{"formula": "Y₅AgO₈", "sg": "I4̄", "xc": "ML-r²SCAN", "magnitude of the hydrostatic piezoelectric coefficient d_h [pC/N]": 0.00}